Machine-learning estimates, not calculations

Q: What does ML-estimated r2SCAN+rVV10 give for CuAu(101) on ZrO2(101) (tetragonal zirconia structure) (remark: this method failed a lab check: a work of adhesion's change between two substrates)?
A: The separation work is 0.8 J/m^2.

Q: What does ML-estimated r2SCAN+rVV10 give for an orthorhombic TaB(001)/hexagonal Zr3Al3C5(0001) junction?
A: The ideal work of separation (W_sep) is 3.3 J/m^2.